These calculated values have been blurred a little, so none is exact

Formula, Symmetry, System, Method, Remark, Result
cubic Y2O3, Ia-3, Al on Y's site next to N on O's site, approximate HSE, -, binding energy of the complex (energy released on pairing) for Al_Y^{0} + N_O^{-1} → (Al_Y–N_O)^{-1} 0 eV
wurtzite aluminum nitride, -, Li–B defect pair (Li_Al–B_Al), approximate HSE, -, binding energy of the complex (energy released on pairing) for B_Al^{0} + Li_Al^{-2} → (B_Al–Li_Al)^{-2} 0.01 eV
HfZrO4, Pc, "C on O's site next to Sr on Hf's site, an ordered alloy", approximate HSE, C_O–Sr_Hf(+4) may not be converged; the host may rearrange around C_O(+4), binding energy of the complex (energy released on pairing) for E_F at midgap 1.85 eV
alpha-alumina, -, Zr–Ti defect pair (Zr_Al–Ti_Al), approximate HSE, -, binding energy of the complex (energy released on pairing) for Ti_Al^{0} + Zr_Al^{0} → (Ti_Al–Zr_Al)^{0} 1.08 eV
diamond cubic silicon, "Fd-3m, #227", Zn–Te defect pair (Zn_Si–Te_Si), approximate HSE, -, binding energy of the complex (energy released on pairing) for Te_Si^{+2} + Zn_Si^{-1} → (Te_Si–Zn_Si)^{+1} 1.35 eV
alpha-gallium nitride, -, Sc–Ge defect pair (Sc_Ga–Ge_Ga), approximate HSE, -, binding energy of the complex (energy released on pairing) for E_F at the CBM -0.11 eV
HfSiO4, I41/amd, vacancy of Hf next to a vacancy of O, approximate HSE, the host may rearrange around v_Hf–v_O(+2), binding energy of the complex (energy released on pairing) for V_Hf^{0} + V_O^{+2} → (V_Hf–V_O)^{+2} 1.91 eV
monoclinic hafnium oxide, "P2_1/c, #14", Sr–C defect pair (Sr_Hf–C_O), approximate HSE, -, binding energy of the complex (energy released on pairing) for C_O^{0} + Sr_Hf^{-2} → (C_O–Sr_Hf)^{-2} 0.97 eV
bixbyite indium oxide, "Ia-3, #206", W–C defect pair (W_In–C_O), approximate HSE, a level of C_O–W_In may be missing, binding energy of the complex (energy released on pairing) for C_O^{+2} + W_In^{+3} + 2 e⁻ → (C_O–W_In)^{+3} 0.77 eV
alpha-quartz SiO2, P3221, P on Si's site next to Zr on Si's site, approximate HSE, -, binding energy of the complex (energy released on pairing) for P_Si^{+1} + Zr_Si^{0} → (P_Si–Zr_Si)^{+1} 0.28 eV
germanium-I, -, O–F defect pair (O_i–F_i), approximate HSE, -, binding energy of the complex (energy released on pairing) for E_F at midgap 0.25 eV
rhombohedral LaAlO3, R-3c, N on O's site next to interstitial H, approximate HSE, -, binding energy of the complex (energy released on pairing) for N_O^{-1} + H_i^{+1} → (N_O–H_i)^{0} 1.73 eV
ZrSiO4, I41/amd, F on O's site next to N on O's site, approximate HSE, -, binding energy of the complex (energy released on pairing) for neutral defects 4.63 eV
zinc-blende SiGe, -, "vacancy–Sn defect pair (V_Si–Sn_Ge), ordered mixed crystal", approximate HSE, Sn_Ge(0) can rearrange into a lower defect, binding energy of the complex (energy released on pairing) for Sn_Ge^{0} + V_Si^{-2} → (Sn_Ge–V_Si)^{-2} 1.35 eV
quartz-type germanium dioxide, -, H–Al defect pair (H_i–Al_Ge), approximate HSE, -, binding energy of the complex (energy released on pairing) for Al_Ge^{-1} + H_i^{+1} → (Al_Ge–H_i)^{0} 1.18 eV
InGaZnO4, P2/m, "Mg on Zn's site next to W on In's site, an ordered alloy", approximate HSE, -, binding energy of the complex (energy released on pairing) for Mg_Zn^{0} + W_In^{+2} → (Mg_Zn–W_In)^{+2} 0.36 eV
3C-SiC, F-43m, B on Si's site next to a vacancy of C, approximate HSE, -, binding energy of the complex (energy released on pairing) for B_Si^{-1} + V_C^{+2} → (B_Si–V_C)^{+1} 2.43 eV
cubic boron arsenide, "F-43m, #216", vacancy–As defect pair (V_B–As_B), approximate HSE, -, binding energy of the complex (energy released on pairing) for As_B^{+1} + V_B^{-2} → (As_B–V_B)^{-1} 2.18 eV
C, Fd-3m, B on C's site next to N on C's site, approximate HSE, -, binding energy of the complex (energy released on pairing) for B_C^{-1} + N_C^{+1} → (B_C–N_C)^{0} 2.19 eV
monoclinic zirconia, -, Ta–Cl defect pair (Ta_Zr–Cl_O), approximate HSE, -, binding energy of the complex (energy released on pairing) for neutral defects 0.71 eV
monoclinic gallium oxide, -, Si–In defect pair (Si_Ga–In_Ga), approximate HSE, -, binding energy of the complex (energy released on pairing) for neutral defects -0.03 eV
B3 aluminum arsenide, -, Be–Be defect pair (Be_Al–Be_Al), approximate HSE, -, binding energy of the complex (energy released on pairing) for neutral defects 0.08 eV
cubic boron nitride, -, C–C defect pair (C_N–C_B), approximate HSE, -, binding energy of the complex (energy released on pairing) for neutral defects 6.3 eV
wurtzite ZnO, P63mc, Mg on Zn's site next to Sn on Zn's site, approximate HSE, -, binding energy of the complex (energy released on pairing) for Mg_Zn^{0} + Sn_Zn^{+2} → (Mg_Zn–Sn_Zn)^{+2} -0.06 eV